Estimated by a model fitted to DFT

Within ML-r²SCAN+rVV10, yttrium monosilicide (111) [Cmcm] deposited on chrome carbide (001) [Pnma] is found to have an interfacial work of separation of 3.3 J/m^2.
Within ML-r²SCAN+rVV10, Si3Ge (210) [P-4m2] [diamond structure (310)] deposited on bismuth oxyiodide (001) [P4/nmm] is found to have an interfacial work of separation of 0.4 J/m^2.
Within ML-r²SCAN+rVV10, lithium (111) [Im-3m] deposited on KSmS2 (10-14) [R-3m] (remark: this method failed a lab check: work of separation) is found to have an interfacial work of separation of 0.9 J/m^2.
Within ML-r²SCAN+rVV10, PdCu3 (100) [Pm-3m] deposited on indium (110) [I4/mmm] is found to have an interfacial work of separation of 2.6 J/m^2.